Rough figures, taken from calculations and perturbed at random.

The approximate r2SCAN+rVV10 with HSE06 band edges result for the VBO (film relative to the substrate) of a trigonal erbium oxyselenide (0001)/cubic cesium tellurium chloride (111) junction (remark: 4f levels left out) is about 2.0 eV.
Applied to an orthorhombic Te2SO7(010)/tetragonal germanium dioxide (100) junction, approximate r2SCAN+rVV10 with HSE06 band edges gives the VBO (film relative to the substrate) as about -1.00 eV.
Method: approximate r2SCAN+rVV10 with HSE06 band edges; property: VBO (film relative to the substrate); structure: a cubic carbon(111)/tetragonal lead tetrafluoride (001) junction; value: about 1.2 eV.
The VBO (film relative to the substrate) for R-3m Ba2NF(01-12) on Fm-3m HfO2(111), according to approximate r2SCAN+rVV10 with HSE06 band edges, is 4.26 eV.
The short answer is that the approximate r2SCAN+rVV10 with HSE06 band edges VBO (film relative to the substrate) for a rhombohedral sodium bifluoride (11-20)/cubic barium oxide (100) junction is -5.72 eV.
Note that the approximate r2SCAN+rVV10 with HSE06 band edges VBO (film relative to the substrate) for Fm-3m MgSe(100) on I-43d Th3P4(100) is about -1.09 eV.
If you need the VBO (film relative to the substrate) for a monoclinic vanadium pentoxide (001)/rhombohedral MgPSe3(0001) junction, approximate r2SCAN+rVV10 with HSE06 band edges gives -2.52 eV.
Using approximate r2SCAN+rVV10 with HSE06 band edges, we find that the VBO (film relative to the substrate) for a cubic MgSe2(100)/tetragonal bismuth oxybromide (001) junction is 2.36 eV.
If you need the VBO (film relative to the substrate) for a rhombohedral MgAl2Se4(0001)/trigonal palladium thiophosphate (0001) junction, approximate r2SCAN+rVV10 with HSE06 band edges gives 1.4 eV.
Q: What is the approximate r2SCAN+rVV10 with HSE06 band edges VBO (film relative to the substrate) for Fm-3m LiI(100) on R-3m RbLaSe2(10-11)? A: -0.4 eV.
For a tetragonal Cu2HgSiTe4(110)/trigonal silica(01-11) junction, we find the approximate r2SCAN+rVV10 with HSE06 band edges VBO (film relative to the substrate) to be about 5.70 eV.
The VBO (film relative to the substrate) obtained with approximate r2SCAN+rVV10 with HSE06 band edges for a rhombohedral yttrium oxyfluoride (0001)/rhombohedral Bi2Te2Se(0001) junction is -2.48 eV.
Result for a fluorite calcium fluoride (111)/cubic scandium nitride (100) junction, approximate r2SCAN+rVV10 with HSE06 band edges level, VBO (film relative to the substrate): about -6.6 eV.
The VBO (film relative to the substrate) that approximate r2SCAN+rVV10 with HSE06 band edges assigns to a rhombohedral NaTmS2(0001)/hexagonal InGaO3(10-10) junction (remark: 4f levels left out) is about 2.05 eV.
System: a cubic lithium sulfide (111)/triclinic Bi4O7(010) junction; functional: approximate r2SCAN+rVV10 with HSE06 band edges; VBO (film relative to the substrate): about 0.26 eV.
